Mn6Nb3O42Re4Sc10 (space group P4_2nm) | ML-r2SCAN | K0 181 GPa
Bi(0001) on CaCO3(10−14) (calcite type) | ML-r2SCAN+rVV10 (remark: this method failed a lab check) | work of separation (WoS) 0.26 J/m2